Learned estimates of DFT results for possibly hypothetical materials (not first-principles results):

Q: What does ML-r2SCAN+rVV10 give for CaMg5P4 in P-3m1?
A: The isotropic average of the lattice thermal conductivity tensor at 300 K without isotopic disorder (phonon Boltzmann equation, r2SCAN meta-GGA) is 3.13 W/m-K.

Q: What does ML-r2SCAN+rVV10 give for CaDy₂Se₄ in P2/m?
A: The total (electronic + ionic) dielectric constant is 14.2.

Q: What does ML-r2SCAN with HSE06 band edges give for TiRh₃/4H-SiC(0001̄) (remark: this method failed a lab check)?
A: The Φ_Bn is 1.34 eV.

Task: estimate the ML-HSE06 result for a Li substitutional on K (Li_K) in K₃AsO₃Se in P2₁/m (remark: further charges may be stable).
Answer: acceptor ionization energy (0/-) 3.99 eV

Q: What does ML-DD-RSH-CAM give for O on F's site in Li2SbAsF12 in C2/m (remark: further charges may be stable)?
A: The acceptor ionization energy (0/-) is 7.81 eV.

Q: What does ML-r2SCAN+U give for the (01-1) surface of LiCa2Mg12Ni4AlO20 in P-1?
A: The E_surf is 0.99 J/m².

Q: What does ML-r2SCAN give for Au in dilute solid solution in Zr in P6₃/mmc?
A: The enthalpy of dissolution of the solute from its elemental form is -0.70 eV.

Task: estimate the ML-r2SCAN+rVV10 with HSE06 band edges result for NaCl(100) (Fm3̄m) on a NdBO₃(011) (Pnma) substrate (remark: 4f levels left out).
Answer: valence band offset E_v(NaCl) − E_v(NdBO₃) -0.64 eV

Q: What does ML-r2SCAN give for La₃Mg₂Zn₇ in R3̄m?
A: The predicted E_gap is 0.00 eV.

Q: What does ML-r2SCAN+rVV10 give for a (001) slab of InGaP₂ in I4̄2d (from the bulk band edges)?
A: The ionization potential is 5.15 eV.

Q: What does ML-r2SCAN give for Sr₇H₁₂At₂ in P6̄ (absolute temperature 300 K)?
A: The lattice thermal conductivity κ_pure of isotopically pure material is 3.6 W/m-K.

Q: What does ML-r2SCAN give for glassy (HfO₂)₀.₄₉₇(TiO₂)₀.₄₄₄(Nb₂O₅)₀.₀₅₈ (remark: a learned potential made the glass)?
A: The static dielectric constant is 23.3.

Task: estimate the ML-r2SCAN+U result for Na3CrCl6 in P-31c (at 300 K).
Answer: lattice thermal conductivity κ_pure of isotopically pure material 0.92 W/m-K

Task: estimate the ML-HSE06 + SOC result for the junction between Hg₀.₁₈₇₅Cd₀.₈₁₂₅Se and AlAs₀.₈₇₅Sb₀.₁₂₅ on a (110) GaAs₀.₂₅Sb₀.₇₅ substrate (remark: this method failed a lab check).
Answer: conduction band offset E_c(AlAs₀.₈₇₅Sb₀.₁₂₅) − E_c(Hg₀.₁₈₇₅Cd₀.₈₁₂₅Se) 1.02 eV

Q: What does ML-r2SCAN and HSE06 give for Ag₆H₂₄C₇N₆O₇ in Pna2₁?
A: The total (electronic + ionic) dielectric constant is 5.76.

Task: estimate the ML-r2SCAN+rVV10 result for the In(110) (I4/mmm)/SrN₆(001) (Fddd) interface, fit 2 (remark: this method failed a lab check).
Answer: ideal work of separation (W_sep) 0.32 J/m²